# Neural-network predictions (not first-principles results)

ML-r²SCAN+U gives nickel hexafluoroantimonate (NiSb2F12) (P-1) (for T = 300 K) a lattice thermal conductivity without isotope scattering of 1.93 W/(m·K).
ML-r²SCAN+rVV10 gives amorphous Zr60Se24In16 oxide (remark: a learned potential made the glass) a ΔE_f of -2.82 eV per atom.